crystal	symmetry	system	theory	remark	(0/−) thermodynamic transition level above the valence band edge [eV]
Ti2ZrSr3O9	Cm	Ti-on-Zr antisite (Ti_Zr)	ML-DD-RSH-CAM	further charges may be stable	4.38
WLi4O5	P-1	Nb substitutional on W (Nb_W)	ML-hybrid DFT (HSE06)	further charges may be stable	1.11
CdTe	P6422	Ti substitutional on Cd (Ti_Cd)	ML-r2SCAN+rVV10 with HSE06 band edges	further charges may be stable	1.25
Sr2InAlO5	P21/m	Nb on Al's site	ML-r2SCAN+rVV10 with HSE06 band edges	further charges may be stable	3.96
NbCuS3	Pnma	W substitutional on Nb (W_Nb)	ML-r2SCAN with HSE06 band edges	further charges may be stable	0.96
MgCd5Te6	C2/m	Co substitutional on Mg (Co_Mg)	ML-hybrid DFT (HSE06)	further charges may be stable	0.72
CaMgCdTe3	Cc	Pt on Cd's site	ML-hybrid DFT (HSE06)	further charges may be stable	1.41
Ba2InNbO6	Fm-3m	Ti on Nb's site	ML-r2SCAN with HSE06 band edges	further charges may be stable	0.91
GeSe2	I-42d	N substitutional on Se (N_Se)	ML-r2SCAN+rVV10 with HSE06 band edges	further charges may be stable	0.55
RuTaAs	F-43m	C substitutional on As (C_As)	ML-hybrid DFT (HSE06)	further charges may be stable	0.45
Sr7ZrB6O18	R-3	N substitutional on O (N_O)	ML-DD-RSH-CAM	further charges may be stable	3.80
Mg3Se2S	P63/mmc	Mg on Se's site	ML-hybrid DFT (HSE06)	further charges may be stable	2.92
SnBaAsP	I212121	vacancy on the As sublattice (V_As)	ML-r2SCAN+rVV10 with HSE06 band edges	further charges may be stable	0.63
RhSbSe	P213	N substitutional on Se (N_Se)	ML-r2SCAN with HSE06 band edges	further charges may be stable	0.60
Ca9As2S6	Pnma	Zr substitutional on Ca (Zr_Ca)	ML-hybrid DFT (HSE06)	further charges may be stable	1.79
CuSCO	P63mc	P substitutional on S (P_S)	ML-r2SCAN with HSE06 band edges	further charges may be stable	1.28